## Mg3Mo2H18 (space group R-3c)
ML-r2SCANh results
estimated bandgap: 4.6 eV

## Hf5Th5Cu6Au6 (space group Cmmm)
ML-r2SCAN meta-GGA results
estimated bandgap: 0.0 eV

## La3Y3Al14Pd4 (space group Cmmm)
ML-r2SCAN meta-GGA results
estimated bandgap: 0.0 eV

## trigonal Mg6ScTaIn10Ru6 (space group P-3m1)
ML-r2SCAN meta-GGA results
estimated bandgap: 0.0 eV

## LuNb3Tl7Cu3S14 (space group Cm)
ML-r2SCAN+rVV10 results
estimated bandgap: 1.9 eV

## rhombohedral Nb-Co-Zn compound Nb4Co5Zn (space group R-3m)
ML-r2SCAN meta-GGA results
estimated bandgap: 0.0 eV

## Zn2Ni2O5 (space group Cm)
ML-r2SCAN+U results
estimated bandgap: 0.2 eV

## tetragonal Ti-Ni-Al compound Ti2Ni2Al (space group P4_2/mnm)
ML-r2SCAN meta-GGA results
estimated bandgap: 0.0 eV